Approximate values from a learned model for possibly hypothetical materials (not first-principles results)

We ran ML-DFT-r2SCAN on YMg₃Pd₄ (space group P4/mmm, #123) and found that its resistivity times mean free path along best axis is 11.2 ×10⁻¹⁶ Ω m².
When Fe₆Zn₈Si (space group R-3, #148) is calculated with ML-DFT-r2SCAN, the resistivity times mean free path along best axis is 14.5 ×10⁻¹⁶ Ω m².
When VPd2Pt6 (space group C2/m) is calculated with ML-DFT-r2SCAN, the resistivity times mean free path along best axis is 9.6 ×10⁻¹⁶ Ω m².
When TaTi2Mn2CrSi12 (space group R3m) is calculated with ML-DFT-r2SCAN, the resistivity times mean free path along best axis is 37.3 ×10⁻¹⁶ Ω m².
We ran ML-DFT-r2SCAN on Ti5Ag2Zn (space group Pbam) and found that its resistivity times mean free path along best axis is 17.8 ×10⁻¹⁶ Ω m².
We ran ML-DFT-r2SCAN on ScNb₂B₂Mo₂ (space group P4mm, #99) and found that its resistivity times mean free path along best axis is 10.6 ×10⁻¹⁶ Ω m².
We ran ML-DFT-r2SCAN on TiAgPt₂ (space group I4/mmm, #139) and found that its resistivity times mean free path along best axis is 9.2 ×10⁻¹⁶ Ω m².
We ran ML-DFT-r2SCAN on YCu₆PdO₈ (space group I-42m, #121) and found that its resistivity times mean free path along best axis is 73 ×10⁻¹⁶ Ω m².